Machine-learning estimates, not calculations

YP(100) with a NiAs(10-10) overlayer by ML-r2SCAN+rVV10 -> work of separation 0.94 J/m²
LaMg(111) with a Ta$_2$C(0001) overlayer by ML-r2SCAN+rVV10 -> work of separation 2.63 J/m²
Cu$_2$MgSiS$_4$(010) with a LiZn(111) overlayer by ML-r2SCAN+rVV10 (remark: this method failed a lab check: work of separation) -> work of separation 0.75 J/m²
Nb$_3$Te$_4$(10-10) with a TbHg(100) overlayer by ML-r2SCAN+rVV10 -> work of separation 2.24 J/m²
Pmmn Ag3Sn(100) on Pnnm CuSe2(001) by ML-r2SCAN+rVV10 -> work of separation 1.15 J/m²
Fm-3m KH(110) on Fm-3m CaO(100) by ML-r2SCAN+rVV10 -> work of separation 0.44 J/m²
Fd-3m YRh2(110) on P6/mmm AlB2(0001) by ML-r2SCAN+rVV10 -> work of separation 4.44 J/m²
triclinic HfZrO$_4$(101) [baddeleyite (-101)] with a ScNiSb(110) overlayer by ML-r2SCAN+rVV10 -> work of separation 1.53 J/m²
Fm-3m Pd(100) on P63/mmc AuSn(0001) by ML-r2SCAN+rVV10 -> work of separation 3.12 J/m²
Ti$_5$Si$_3$(10-10) with an α-W(110) overlayer by ML-r2SCAN+rVV10 -> work of separation 4.97 J/m²
BaZrN$_2$(001) with a Fe$_2$B(101) overlayer by ML-r2SCAN+rVV10 (remark: this method failed a lab check: work of separation) -> work of separation 1.01 J/m²
Ba$_3$V$_2$O$_8$(0001) with a MoSe$_2$(0001) overlayer by ML-r2SCAN+rVV10 -> work of separation 0.3 J/m²
NaLuS$_2$(0001) with a DyCl$_3$(021) overlayer by ML-r2SCAN+rVV10 -> work of separation 0.39 J/m²
Na$_2$PtO$_2$(010) with a Nb$_3$B$_2$(110) overlayer by ML-r2SCAN+rVV10 (remark: this method failed a lab check: work of separation) -> work of separation 2.11 J/m²
ZnTe(100) with a LaOF(100) overlayer by ML-r2SCAN+rVV10 -> work of separation 0.89 J/m²
Y$_5$Ge$_3$(10-10) with a Pt$_2$Ge$_3$(100) overlayer by ML-r2SCAN+rVV10 -> work of separation 3.3 J/m²
YMg(110) with a TaNi$_2$(110) overlayer by ML-r2SCAN+rVV10 -> work of separation 3.12 J/m²
LiZnN(110) with a cubic PbTiO$_3$(110) overlayer by ML-r2SCAN+rVV10 -> work of separation 1.54 J/m²
Cr$_3$C$_2$(001) with a HfSi(210) overlayer by ML-r2SCAN+rVV10 -> work of separation 3.73 J/m²
Nb$_3$B$_2$(111) with a Cu$_3$Sn(021) overlayer by ML-r2SCAN+rVV10 -> work of separation 3.72 J/m²
Al(111)/V-terminated 211 MAX-structured V$_2$AlC(0001) interface by ML-r2SCAN+rVV10 (remark: this method has passed no lab check, and failed one on pairs that react) -> work of separation 4.38 J/m²
hexagonal GaN(10-10) with a CaUO$_4$(01-12) overlayer by ML-r2SCAN+rVV10 -> work of separation 1.14 J/m²
Al(111)/Co2Si-structured Ni$_2$Si(210) interface by ML-r2SCAN+rVV10 (remark: this method has passed no lab check, and failed one on pairs that react) -> work of separation 2.98 J/m²
Pd$_2$B(010) with a TaSi$_2$(10-10) overlayer by ML-r2SCAN+rVV10 -> work of separation 3.51 J/m²
I4/mcm Mo5Ge3(110) on P-43m Cu3VSe4(110) by ML-r2SCAN+rVV10 (remark: this method failed a lab check: work of separation) -> work of separation 1.8 J/m²
RbBr(100) with a Ge(100) overlayer by ML-r2SCAN+rVV10 -> work of separation 0.26 J/m²
Pm-3m FeNi3(100) on Ibam Ba2ZnBi2(010) by ML-r2SCAN+rVV10 (remark: this method failed a lab check: work of separation) -> work of separation 1.69 J/m²
CaF$_2$(111) with a Ni$_2$In$_3$(0001) overlayer by ML-r2SCAN+rVV10 (remark: this method failed a lab check: work of separation) -> work of separation 0.34 J/m²
Cu(110) with a NbGe$_2$(10-10) overlayer by ML-r2SCAN+rVV10 -> work of separation 2.85 J/m²
InN(11-20) with an IrAs$_3$(100) overlayer by ML-r2SCAN+rVV10 -> work of separation 1.73 J/m²
FeP$_2$(010) with a GaPO$_4$(10-12) overlayer by ML-r2SCAN+rVV10 -> work of separation 1.32 J/m²
HfGe$_2$(021) with a SrSn$_2$As$_2$(0001) overlayer by ML-r2SCAN+rVV10 -> work of separation 0.77 J/m²